Surrogate-model predictions

Within ML-predicted r2SCAN+rVV10, the Ti3InN(111)/Ta2N(0001) interface is found to have a work of separation W_sep of 5.07 J/m^2.

the ZnCN2(100)/tetragonal GeO2(101) interface was studied in ML-predicted r2SCAN+rVV10, where its work of separation W_sep equals 0.91 J/m^2.

Within ML-predicted r2SCAN+rVV10, the YIr2(111)/TcP3(100) interface (remark: this method failed a lab check: work of separation) is found to have a work of separation W_sep of 3.44 J/m^2.

the Hf(0001)/pseudobrookite-type Ta3N5(110) interface was studied in ML-predicted r2SCAN+rVV10 (remark: this method failed its lab check), where its work of separation W_sep equals 3.23 J/m^2.

Within ML-predicted r2SCAN+rVV10, the Pm(0001)/LaZn5(10-10) interface is found to have a work of separation W_sep of 2.59 J/m^2.

the LuMg(110)/Ti3AlN(111) interface was studied in ML-predicted r2SCAN+rVV10, where its work of separation W_sep equals 3.01 J/m^2.

I4/mcm Ta2B(211) on P4/mmm MnIr(110) was studied in ML-predicted r2SCAN+rVV10, where its work of separation W_sep equals 4.77 J/m^2.

the BaHI(001)/BP(110) interface was studied in ML-predicted r2SCAN+rVV10, where its work of separation W_sep equals 0.33 J/m^2.

the In(101)/MnP-type IrSi(011) interface was studied in ML-predicted r2SCAN+rVV10 (remark: this method has passed no lab check, and failed one on pairs that react), where its work of separation W_sep equals 1.87 J/m^2.

Within ML-predicted r2SCAN+rVV10, Y(0001) on Mo-ended SrMoO3(001) (cubic perovskite structure) (remark: this method has passed no lab check, and failed one on pairs that react) is found to have a work of separation W_sep of 2.85 J/m^2.

the HfTe5(010)/Hf5Si3(0001) interface was studied in ML-predicted r2SCAN+rVV10, where its work of separation W_sep equals 1.88 J/m^2.

the CuAl2(110)/SrAg5(11-21) interface was studied in ML-predicted r2SCAN+rVV10, where its work of separation W_sep equals 1.91 J/m^2.